These calculated values have been blurred a little, so none is exact

{"formula": "rhombohedral LaAlO3", "sg": "R-3c", "case": "Hf on Al's site next to Mg on Al's site", "xc": "approximate HSE06", "E_B (neutral) [eV]": 5.33}
{"formula": "monoclinic HfO2", "sg": "P21/c", "case": "substitutional C on the O sublattice beside a Ba_Hf substitution", "xc": "approximate HSE06", "remark": "the host may rearrange around Ba_Hf–C_O(+6); Ba_Hf–C_O(+6) may not be converged; the host may rearrange around Ba_Hf(+1); a lower state of Ba_Hf(+1) may be missing; the host may rearrange around C_O(+6); C_O(+6) may not be converged", "Fermi-level-dependent binding energy at the host's own trapped hole's level [eV]": 1.08}